Q: What does ML-r2SCAN+rVV10 shifted to the HSE06 gap give for Ba4Te3S (Cmmm)?
A: The birefringence in the long-wavelength limit is 0.003.

Task: estimate the ML-r2SCAN+U+rVV10 shifted to the HSE06 gap result for BaCl<sub>3</sub>Ti (P1).
Answer: birefringence in the long-wavelength limit 0.11

Q: What does ML-r2SCAN shifted to the HSE06 gap give for F<sub>6</sub>FrNaNp (P-31c)?
A: The birefringence in the long-wavelength limit is 0.010.

Q: What does ML-r2SCAN+rVV10 shifted to the HSE06 gap give for Cd<sub>3</sub>I<sub>3</sub>Nb<sub>9</sub>O<sub>17</sub> (C2)?
A: The birefringence in the long-wavelength limit is 0.4.

Q: What does ML-r2SCAN shifted to the HSE06 gap give for Bi<sub>4</sub>LaNb<sub>2</sub>O<sub>14</sub>Y (Imma)?
A: The birefringence in the long-wavelength limit is 0.04.

Q: What does ML-r2SCAN+rVV10 shifted to the HSE06 gap give for AgRbS<sub>4</sub>Y<sub>2</sub> (Cmcm)?
A: The birefringence in the long-wavelength limit is 0.08.

Q: What does ML-r2SCAN+U shifted to the HSE06 gap give for Fe<sub>8</sub>MnNi<sub>3</sub>O<sub>16</sub> (P-4m2)?
A: The birefringence in the long-wavelength limit is 0.016.

Task: estimate the ML-r2SCAN+rVV10 shifted to the HSE06 gap result for S<sub>4</sub>VY (C2/m).
Answer: birefringence in the long-wavelength limit 0.5

Task: estimate the ML-r2SCAN+rVV10 shifted to the HSE06 gap result for As<sub>2</sub>K<sub>4</sub>P<sub>2</sub>SnSr<sub>2</sub> (Cc).
Answer: birefringence in the long-wavelength limit 0.09

Task: estimate the ML-r2SCAN shifted to the HSE06 gap result for BaSrAuN (R3m).
Answer: birefringence in the long-wavelength limit 0.11

Q: What does ML-r2SCAN+U shifted to the HSE06 gap give for Co<sub>2</sub>NiO<sub>8</sub> (C2/m)?
A: The birefringence in the long-wavelength limit is 0.7.

Q: What does ML-r2SCAN shifted to the HSE06 gap give for BaF<sub>5</sub>Ga (P2<sub>1</sub>2<sub>1</sub>2<sub>1</sub>)?
A: The birefringence in the long-wavelength limit is 0.008.

Task: estimate the ML-r2SCAN+U shifted to the HSE06 gap result for GaF3 (C2).
Answer: birefringence in the long-wavelength limit 0.005

Task: estimate the ML-r2SCAN+U shifted to the HSE06 gap result for CrO<sub>24</sub>P<sub>6</sub>Ta<sub>3</sub> (I4/mmm).
Answer: birefringence in the long-wavelength limit 0.012

Task: estimate the ML-r2SCAN+rVV10 shifted to the HSE06 gap result for olivine-type Cl<sub>4</sub>Na<sub>2</sub>Zn.
Answer: birefringence in the long-wavelength limit 0.015

Q: What does ML-r2SCAN shifted to the HSE06 gap with spin–orbit coupling give for Bi<sub>2</sub>STe<sub>2</sub> (P2<sub>1</sub>/m)?
A: The birefringence in the long-wavelength limit is 1.8.